Properties predicted by machine learning for possibly hypothetical materials

crystal; symmetry; case; functional; remark; result
monoclinic ZrScFe4Ge3 (zirconium scandium iron germanide); C2/m; -; ML-r²SCAN; -; magnetic moment 0.001 μB per atom
monoclinic intermetallic Mg8PdIn2Ga; P2/m; -; ML-r²SCAN; -; cohesion energy calculated with SO coupling 2.28 eV/atom
monoclinic intermetallic BaCaCu7Pt7; C2/m; -; ML-r²SCAN; -; stiffness coefficient c11 231 GPa
Li3CoO3; P-1; -; ML-r²SCAN+U shifted to the HSE06 gap; -; photon energy hν at the 10 per micron onset of direct absorption 3.75 eV
cubic Ca2La6Y3H (calcium lanthanum yttrium hydride); Pm-3m; -; ML-r²SCAN; -; ε″ (interband, 1 eV) 37.8
Sr5Ge3 on 6H-SiC(0001); -; -; ML-r²SCAN with HSE06 band edges; this method failed a lab check; φ_Bp 2.09 eV
rhombohedral PdRaF6 (palladium radium fluoride); R-3; -; ML-r²SCAN; -; electron mass parallel to the c-axis 5.0 m0
monoclinic Ag4OF4; C2/m; -; ML-r²SCAN; -; ε″(633 nm) 2.8
tetragonal intermetallic SmCo2Fe2; I4/mmm; -; ML-r²SCAN; 4f moments left out; absolute DOS spin polarization at E_F 33.4 %
orthorhombic Ba3Be6P4N10; Pnma; T = 300 K; ML-r²SCAN+rVV10; -; cutoff frequency for 90% of the phonon heat transport 377 cm^-1
tetragonal Sr4As7PAu8C4; P4/mmm; -; ML-r²SCAN+rVV10; -; percentage of solar radiation absorbed by an opaque slab 52.3 %
GeCl2; P21212; -; ML-HSE; -; below-gap reflectance 0.105